Machine-learning estimates, not calculations

We ran ML-predicted r2SCAN+rVV10 on a thorium mononitride (100) (Fm-3m)/PtIn2(110) (Fm-3m) junction and found that its work of separation (WoS) is 2 J/m2.
When a Sb2TeSe2(0001) (R3m)/cadmium sulfide (111)A (F-43m) junction is calculated with ML-predicted r2SCAN+rVV10, the work of separation (WoS) is 0.3 J/m2.
We ran ML-predicted r2SCAN+rVV10 on an YCu5(10-10) (P6/mmm)/osmium diantimonide (010) (Pnnm) junction (remark: this method failed a lab check: work of separation) and found that its work of separation (WoS) is 2.1 J/m2.
We ran ML-predicted r2SCAN+rVV10 on a platinum(100) (Fm-3m)/palladium tetrafluoride (010) (Fdd2) junction (remark: this method failed a lab check: work of separation) and found that its work of separation (WoS) is 2 J/m2.
When a lithium oxide (111) (Fm-3m)/silver copper sulfide (100) (Cmcm) junction is calculated with ML-predicted r2SCAN+rVV10, the work of separation (WoS) is 0.3 J/m2.
We ran ML-predicted r2SCAN+rVV10 on a LaPb3(111) (Pm-3m)/iron(110) (Im-3m) junction and found that its work of separation (WoS) is 2.5 J/m2.
When a bismuth iridate (100) (Fd-3m)/hafnium oxide (100) (Pca2_1) junction is calculated with ML-predicted r2SCAN+rVV10 (remark: this method failed a lab check: work of separation), the work of separation (WoS) is 1.4 J/m2.
We ran ML-predicted r2SCAN+rVV10 on a carbon(100) (Fd-3m)/lanthanum oxychloride (001) (P4/nmm) junction and found that its work of separation (WoS) is 0.5 J/m2.